Approximate values from a learned model

Formula & Space group & System & Theory & Result \\
\hline
Al(111) deposited on SrSnO3(001) & - & - & ML-r²SCAN+rVV10 with HSE06 band edges & n-type SBH -0.1 eV \\
Y4La2O & P21/m, No. 11 & (011) surface plane & ML-r²SCAN+rVV10 & work function 3.1 eV \\